ML-DFT-r2SCAN predicts that a-Ga0.9Ba0.1O1.45 (remark: a learned potential made the glass) has a DC dielectric constant of 11.3.
ML-DFT-r2SCAN predicts that a-Zn0.37Si0.33Ga0.3O1.48 (remark: a learned potential made the glass) has a DC dielectric constant of 8.7.
ML-DFT-r2SCAN gives amorphous As33Ag28S39 (remark: a learned potential made the glass) a DC dielectric constant of 18.0.
ML-DFT-r2SCAN gives amorphous As83Sn17 oxide (remark: a learned potential made the glass) a DC dielectric constant of 9.1.